Machine-learning estimates, not calculations

With ML-r2SCAN+rVV10, we obtain for tetragonal Zr3Te(101) grown on tetragonal AgInS2(101) (remark: this method failed a lab check: work of separation) a work of separation of 2.29 J/m².
With ML-r2SCAN+rVV10, we obtain for an Ag(111) coating on KBr(001) (rock salt structure) (remark: this method failed a lab check: a work of adhesion's change between two substrates) a work of separation of 0.38 J/m².
Calculations on tetragonal V3B2(110) grown on hexagonal CdSe(10-10) with ML-r2SCAN+rVV10 (remark: this method failed a lab check: work of separation) yield a work of separation of 2.45 J/m².
With ML-r2SCAN+rVV10, we obtain for trigonal Ag2BaS2(10-11) grown on cubic BaZrO3(100) a work of separation of 1.26 J/m².